Surrogate-model predictions

ML-estimated r2SCAN+rVV10 gives a Pt (100)/SiSe2 (110) junction (remark: this method failed a lab check: work of separation) a work of separation of 1.17 J/m².

ML-estimated r2SCAN+rVV10 gives a Zr3AlN (001)/Cs2S3 (110) junction (remark: this method failed a lab check: work of separation) a work of separation of 1.58 J/m².

ML-estimated r2SCAN+rVV10 predicts that a Mn2Au (001)/Ta (110) junction has a work of separation of 4.07 J/m².

ML-estimated r2SCAN+rVV10 predicts that a ZnGeN2 (010)/MgIn2S4 (100) junction has a work of separation of 1.27 J/m².

ML-estimated r2SCAN+rVV10 gives a NiS (10-11)/MoSi2 (101) junction a work of separation of 2.37 J/m².

ML-estimated r2SCAN+rVV10 gives a Ca3PN (100)/KPrTe2 (10-14) junction a work of separation of 1.19 J/m².

ML-estimated r2SCAN+rVV10 gives P63/mmc Ti(0001) on Pnma PtGe(101) a work of separation of 4.22 J/m².

ML-estimated r2SCAN+rVV10 predicts that Na(110) on B-ended ScB2(11−21) (aluminium diboride structure) (remark: this method has passed no lab check, and failed one on pairs that react) has a work of separation of 1.46 J/m².

ML-estimated r2SCAN+rVV10 gives a LaPd3 (100)/CoGa (110) junction a work of separation of 3.2 J/m².

ML-estimated r2SCAN+rVV10 predicts that P63/mmc Tc(10-10) on Fm-3m LaTe(100) has a work of separation of 2.49 J/m².

ML-estimated r2SCAN+rVV10 gives I4/mmm Ba2ZrO4(001) on Cmcm InVO4(001) a work of separation of 1.65 J/m².

ML-estimated r2SCAN+rVV10 gives Ir (111)/Si-ended Mo3Si (110) (remark: this method has passed no lab check, and failed one on pairs that react) a work of separation of 4.87 J/m².